Predictions of a model fitted to DFT (not first-principles results):

With ML-r2SCAN, we obtain for MgAgAuIn [F-43m] an interband ε2 (0.75 eV) of 17.7.
Calculations on ZrIr4Zn [P4/mmm] with ML-r2SCAN yield an interband ε2 (0.75 eV) of 52.
Calculations on TiIr2Al3 [P4/mmm] with ML-r2SCAN yield an interband ε2 (0.75 eV) of 31.8.
Calculations on ZrTeSe [P63mc] with ML-r²SCAN+rVV10 yield an interband ε2 (0.75 eV) of 2.37.
Calculations on NiPdAs6 [R3] with ML-r2SCAN yield an interband ε2 (0.75 eV) of 40.7.
Calculations on Mg2In2Al3 [Cmmm] with ML-r2SCAN yield an interband ε2 (0.75 eV) of 99.
With ML-r2SCAN, we obtain for Mg4MnNb3N8 [R-3m] an interband ε2 (0.75 eV) of 4.17.
With ML-r2SCAN, we obtain for Ba2ScMg [P4/mmm] an interband ε2 (0.75 eV) of 39.3.
Calculations on Y6Mg2ZnCu8Ru [P4mm] with ML-r2SCAN yield an interband ε2 (0.75 eV) of 52.
With ML-r2SCAN, we obtain for NiCu15 [P-6m2] an interband ε2 (0.75 eV) of 24.9.
Calculations on Ti7FeC6N2 [Fm-3m] with ML-r2SCAN yield an interband ε2 (0.75 eV) of 32.5.
Calculations on InTa5S8 [C2/m] with ML-r2SCAN yield an interband ε2 (0.75 eV) of 16.8.
With ML-r2SCAN, we obtain for Zr2CuIr3Si4 [P-4m2] an interband ε2 (0.75 eV) of 40.6.
With ML-r2SCAN, we obtain for Li4SrO [Pmmm] an interband ε2 (0.75 eV) of 16.7.
With ML-r2SCAN, we obtain for Rh2GaGe [Pmmn] an interband ε2 (0.75 eV) of 21.0.
With ML-r²SCAN+rVV10, we obtain for Lu6SnAs2Se3 [C2/m] an interband ε2 (0.75 eV) of 5.3.